RuO2(110)/1L-WSe2 by ML-r2SCAN+rVV10 → unrelaxed work of separation W_sep 0.42 J m-2
Ti3C2Cl2/1L-h-BN by ML-r2SCAN+rVV10 → unrelaxed work of separation W_sep 0.26 J m-2
Ir(111)/1L-MoSSe (Se side down) by ML-r2SCAN+rVV10 → unrelaxed work of separation W_sep 1.17 J m-2
IrO2(110)/1L-MoS2 by ML-r2SCAN+rVV10 → unrelaxed work of separation W_sep 0.54 J m-2
monolayer Bi2Se3 on NiSi2(111) by ML-r2SCAN+rVV10 → unrelaxed work of separation W_sep 0.48 J m-2
monolayer PbI2 on Rh(110) by ML-r2SCAN+rVV10 → unrelaxed work of separation W_sep 1.74 J m-2
ZrN(100)/1L-PbI2 by ML-r2SCAN+rVV10 → unrelaxed work of separation W_sep 1.53 J m-2
PdTe2/1L-ZrS3 by ML-r2SCAN+rVV10 → unrelaxed work of separation W_sep 0.29 J m-2
PtTe/1L-PtSe2 by ML-r2SCAN+rVV10 → unrelaxed work of separation W_sep 0.35 J m-2
Sn(100)/1L-MoSi2N4 by ML-r2SCAN+rVV10 → unrelaxed work of separation W_sep 0.32 J m-2
monolayer WS2 on Sb(01-12) by ML-r2SCAN+rVV10 → unrelaxed work of separation W_sep 0.35 J m-2
Sc(10-10)/1L-BiOI by ML-r2SCAN+rVV10 → unrelaxed work of separation W_sep 1.36 J m-2
Sb(01-12)/1L-BiOI by ML-r2SCAN+rVV10 → unrelaxed work of separation W_sep 0.27 J m-2
Ru(10-10)/1L-Bi2Te3 by ML-r2SCAN+rVV10 → unrelaxed work of separation W_sep 3.34 J m-2
TiS2/1L-HfSe2 by ML-r2SCAN+rVV10 → unrelaxed work of separation W_sep 0.24 J m-2
Sc(0001)/1L-WSi2N4 by ML-r2SCAN+rVV10 → unrelaxed work of separation W_sep 0.76 J m-2
ZrSiSe/1L-MoSSe (Se side down) by ML-r2SCAN+rVV10 → unrelaxed work of separation W_sep 0.30 J m-2
Ti2CCl2/1L-SnS2 by ML-r2SCAN+rVV10 → unrelaxed work of separation W_sep 0.23 J m-2
monolayer arsenene on W(100) by ML-r2SCAN+rVV10 → unrelaxed work of separation W_sep 5.23 J m-2
Ag(100)/1L-SnSe by ML-r2SCAN+rVV10 → unrelaxed work of separation W_sep 0.89 J m-2
NiSi2(111)/1L-GeS by ML-r2SCAN+rVV10 → unrelaxed work of separation W_sep 1.08 J m-2
monolayer SnSe on Co(10-10) by ML-r2SCAN+rVV10 → unrelaxed work of separation W_sep 2.59 J m-2
TiS2/1L-BiOCl by ML-r2SCAN+rVV10 → unrelaxed work of separation W_sep 0.22 J m-2
TiTe2/1L-h-BN by ML-r2SCAN+rVV10 → unrelaxed work of separation W_sep 0.25 J m-2
Nb(110)/1L-h-BN by ML-r2SCAN+rVV10 → unrelaxed work of separation W_sep 1.01 J m-2
Rh(111)/1L-TiS3 by ML-r2SCAN+rVV10 → unrelaxed work of separation W_sep 2.44 J m-2
Bi(0001)/1L-MoSi2N4 by ML-r2SCAN+rVV10 → unrelaxed work of separation W_sep 0.24 J m-2
Zr(0001)/1L-HfS2 by ML-r2SCAN+rVV10 → unrelaxed work of separation W_sep 2.89 J m-2
RhTe2/1L-PtS2 by ML-r2SCAN+rVV10 → unrelaxed work of separation W_sep 0.34 J m-2
Ru(10-11)/1L-HfS2 by ML-r2SCAN+rVV10 → unrelaxed work of separation W_sep 1.88 J m-2
ZrTe2/1L-ZrS3 by ML-r2SCAN+rVV10 → unrelaxed work of separation W_sep 0.27 J m-2
TiTe2/1L-PdS2 by ML-r2SCAN+rVV10 → unrelaxed work of separation W_sep 0.27 J m-2